Estimates for ideal, clean interfaces

compound & theory & remark & work of separation (WoS) [J/m²] \\
\hline
BaSe(100)/MgTa$_{2}$O$_{6}$(100) interface & ML-r2SCAN+rVV10 & - & 0.73 \\
Cs$_{2}$O(0001)/NaBiO$_{3}$(0001) interface & ML-r2SCAN+rVV10 & - & 0.76 \\
Im-3m W(111) on P63/mmc Ti2AlN(0001) & ML-r2SCAN+rVV10 & - & 4.61 \\
ZrW$_{2}$(100)/Ni(100) interface & ML-r2SCAN+rVV10 & - & 4.98 \\
IrGe(011)/FeNi(001) interface & ML-r2SCAN+rVV10 & - & 3.52 \\
Ti$_{5}$Se$_{4}$(100)/DyH$_{2}$(111) interface & ML-r2SCAN+rVV10 & - & 1.06 \\
Ru$_{5}$Si$_{3}$(010)/Ti$_{3}$InN(100) interface & ML-r2SCAN+rVV10 & - & 4.09 \\
Sb$_{2}$Te(0001)/hexagonal Co(0001) interface & ML-r2SCAN+rVV10 & - & 1.63 \\
VTc(110)/VS$_{4}$(11$\bar{1}$) interface & ML-r2SCAN+rVV10 & this method failed a lab check: work of separation & 2.99 \\
HfC(100)/IrO$_{2}$(110) interface & ML-r2SCAN+rVV10 & - & 2.61 \\
R-3m KLuS2(0001) on P42/m La2Pd2O5(100) & ML-r2SCAN+rVV10 & - & 0.69 \\
Pm-3m MgAu(110) on I4122 CdAs2(100) & ML-r2SCAN+rVV10 & this method failed a lab check: work of separation & 1.06 \\
hexagonal MoTe$_{2}$(0001)/Zn$_{2}$SnO$_{4}$(101) [spinel (111)] interface & ML-r2SCAN+rVV10 & - & 0.59 \\
RuAl(100)/CsAgO(110) interface & ML-r2SCAN+rVV10 & this method failed a lab check: work of separation & 1.28 \\
Nb$_{3}$Sn(100)/TaN(11$\bar{2}$0) [P$\bar{6}$m2] interface & ML-r2SCAN+rVV10 & - & 4.61 \\
Pm-3m TmAu(110) on P63/mmc Cr2AlC(10-10) & ML-r2SCAN+rVV10 & - & 2.17 \\
R-3m RbYS2(10-14) on F-43m CuI(110) & ML-r2SCAN+rVV10 & - & 0.53 \\
Fm-3m Cu(100) on P42/ncm AuBr(001) & ML-r2SCAN+rVV10 & this method failed a lab check: work of separation & 0.64 \\
I4/mcm CuAl2(211) on Pnnm PtGe2(110) & ML-r2SCAN+rVV10 & - & 1.75 \\
TiAl(101)/hexagonal MoS$_{2}$(0001) interface & ML-r2SCAN+rVV10 & this method failed a lab check: work of separation & 1.17 \\
ZrSi(111)/VB(111) interface & ML-r2SCAN+rVV10 & - & 3.73 \\
Er(0001)/Pr$_{2}$O$_{2}$Te(101) interface & ML-r2SCAN+rVV10 & this method failed a lab check: work of separation & 1.35 \\
Fd-3m MgCu2(110) on Pa-3 MgTe2(110) & ML-r2SCAN+rVV10 & this method failed a lab check: work of separation & 1.91 \\
GaAs(110)/SrCN$_{2}$(01$\bar{1}$2) interface & ML-r2SCAN+rVV10 & - & 0.91 \\